Surrogate-model predictions

With estimated r2SCAN+rVV10, we obtain for TaSe₃(10-1) (P2₁/m) on ZrO₂(111) (Fm-3m) (remark: this method failed a lab check: work of separation) a work of separation of 0.26 J/m².
With estimated r2SCAN+rVV10, we obtain for TiSi(001) (Pnma) on MoTe₂(001) (P2₁/m) a work of separation of 1.16 J/m².
Calculations on Fe₃Al₂Si₄(021) (Cmcm) on Co₂MnSi(111) (Fm-3m) with estimated r2SCAN+rVV10 yield a work of separation of 4.42 J/m².
Calculations on R-3c Ga2O3(10-11) on Pnma SrCaSn(100) with estimated r2SCAN+rVV10 yield a work of separation of 2.25 J/m².